Predictions of a model fitted to DFT (not calculations).

Ti2Al7Co7 [P-62m] by ML-DFT (r2SCAN) -> resistivity times mean free path along worst axis 55 ×10⁻¹⁶ Ω m²
AgRhS2 [P21/m] by ML-DFT (r2SCAN) -> highest phonon frequency 418 cm-1
BaHfF6 [R-3] by ML-DFT (r2SCAN) -> elastic constant (C11) 69 GPa
Mg11Ga8Ag2Sn [P4/mmm] by ML-DFT (r2SCAN) -> elastic constant (C11) 77 GPa